Estimates for ideal, clean interfaces

| Formula | Functional | Remark | Result |
|---|---|---|---|
| film of cubic RhSi (110) on hexagonal Lu (10-10) | ML-r2SCAN+rVV10 | - | work of interfacial separation 3.4 J/m2 |
| film of orthorhombic Cu3Al (100) on tetragonal Li2CN2 (101) | ML-r2SCAN+rVV10 | this method failed a lab check: work of separation | work of interfacial separation 0.5 J/m2 |
| TaSi2 (10−11) covered by Al (111) | ML-r2SCAN+rVV10 | this method has passed no lab check, and failed one on pairs that react | work of separation (WoS) 2.6 J/m2 |
| film of orthorhombic CuSe2 (010) on monoclinic Ga4GeO8 (20-1) | ML-r2SCAN+rVV10 | this method failed a lab check: work of separation | work of interfacial separation 0.3 J/m2 |
| Ibam Ba2ZnAs2(010) on Fm-3m CdO(100) | ML-r2SCAN+rVV10 | - | work of interfacial separation 0.8 J/m2 |
| film of cubic RuAl (111) on tetragonal NbGa3 (001) | ML-r2SCAN+rVV10 | - | work of interfacial separation 4.2 J/m2 |
| film of cubic YPd3 (110) on cubic Cu (110) | ML-r2SCAN+rVV10 | - | work of interfacial separation 3.2 J/m2 |
| Pm-3m PrB6(111) on P-3m1 Ni2In3(10-10) | ML-r2SCAN+rVV10 | - | work of interfacial separation 1.8 J/m2 |